fcc Co (100) on top of trigonal SiO2 (10-11), coincidence cell 2 | ML-r2SCAN+rVV10 (remark: this method failed a lab check) | work per unit area to separate the interface into two free surfaces: 2.17 J/m²
Na4LiPa3Se8 (#166) | ML-r2SCAN+rVV10 | ħω_p: 0.65 eV